Estimates, from a fitted model

Columns: ML-estimated band gap energy [eV]; ML-estimated highest Γ-point phonon frequency [meV]
In0.1Ga0.86As0.14P0.9 = 2.11, 47.5
Co0.59Mg0.41TiO3 = 2.23, 90.9
La7O5H11 = 2.72, 158
RbBiBr4 = 2.84, 22.0
Rb2Re3Se3O16 = 3.12, 127
Rb0.05K0.95PrSe2 = 2.89, 21.7
Cd6Cl3O2 = 2.09, 58.7
La5P2O9Cl3 = 5.18, 108